Surrogate-model predictions

Task: estimate the surrogate r2SCAN+rVV10 result for CuAu(001)/BiSe2(100) (remark: this method failed a lab check: work of separation).
Answer: work of separation (WoS) 2 J m-2

Task: estimate the surrogate r2SCAN+rVV10 result for GaSb(110)/CaF2(110).
Answer: work of separation (WoS) 0.3 J m-2

Q: What does surrogate r2SCAN+rVV10 give for I-42d CuInSe2(101) on I4/mmm Ba2ZnN2(110)?
A: The work of separation (WoS) is 1.2 J m-2.

Task: estimate the surrogate r2SCAN+rVV10 result for Sc3InN(100)/ZrH2(112).
Answer: work of separation (WoS) 2.1 J m-2

Task: estimate the surrogate r2SCAN+rVV10 result for Pa-3 RuS2(100) on Fd-3m La2Sn2O7(100).
Answer: work of separation (WoS) 1.2 J m-2

Task: estimate the surrogate r2SCAN+rVV10 result for Fm-3m TbAs(100) on I4/mmm In(110).
Answer: work of separation (WoS) 0.8 J m-2

Q: What does surrogate r2SCAN+rVV10 give for CaHBr(001)/CaGe2O5(010)?
A: The work of separation (WoS) is 0.4 J m-2.

Task: estimate the surrogate r2SCAN+rVV10 result for the Cu(001)–CaCO3(10−14) interface (remark: this method failed a lab check: a work of adhesion's change between two substrates).
Answer: interfacial cleavage energy 0.7 J m-2

Task: estimate the surrogate r2SCAN+rVV10 result for Fe3C(010)/Ti2InN(0001).
Answer: work of separation (WoS) 4.7 J m-2

Task: estimate the surrogate r2SCAN+rVV10 result for Na(110)/B6P(10-11) (remark: this method failed a lab check: work of separation).
Answer: work of separation (WoS) 1.8 J m-2

Task: estimate the surrogate r2SCAN+rVV10 result for V(100)/KSnAs(10-10) (remark: this method failed a lab check: work of separation).
Answer: work of separation (WoS) 2.4 J m-2

Task: estimate the surrogate r2SCAN+rVV10 result for DyH2(111)/Li(111).
Answer: work of separation (WoS) 1 J m-2

Q: What does surrogate r2SCAN+rVV10 give for Ti2N(110)/RbI(100) (remark: this method failed a lab check: work of separation)?
A: The work of separation (WoS) is 0.6 J m-2.

Q: What does surrogate r2SCAN+rVV10 give for P-6m2 LiPd(0001) on P-3m1 Cs2PtC2(10-10) (remark: this method failed a lab check: work of separation)?
A: The work of separation (WoS) is 0.7 J m-2.

Task: estimate the surrogate r2SCAN+rVV10 result for CuSbS2(001)/Sr2ZnN2(001).
Answer: work of separation (WoS) 0.9 J m-2

Q: What does surrogate r2SCAN+rVV10 give for Cu2SnTe3(010)/BaAg2(112)?
A: The work of separation (WoS) is 1.4 J m-2.